formula, space group, theory, result
Y2IrC, I-42d, ML-r2SCAN, maximum Drude plasma frequency 3.68 eV
Zr2Pd9Sb, P4/mmm, ML-r2SCAN, ε_2^inter(2 eV) 32.7